HfScAl4Ru3 (No. 111) | ML-r2SCAN | sunlight absorbed by an opaque piece: 48.8 %
LaRhTa (I41md) | ML-r2SCAN+rVV10 | sunlight absorbed by an opaque piece: 42.4 %
W2CBi2 (No. 166) | ML-r2SCAN+rVV10 | sunlight absorbed by an opaque piece: 42.2 %
Ca6La2In2Cu (No. 62) | ML-r2SCAN | sunlight absorbed by an opaque piece: 41.0 %